# Approximate values from a learned model for real and hypothetical materials

With ML-r2SCAN+rVV10, we obtain for glassy As39Ge5Se23Si33 (remark: a learned potential made the glass) a dens. of 3.85 g/cm³. With ML-r2SCAN+rVV10, we obtain for glassy B0.37Si0.32Hf0.31OxNy (N/(N+O) = 0.5) (remark: a learned potential made the glass) a dens. of 5.08 g/cm³.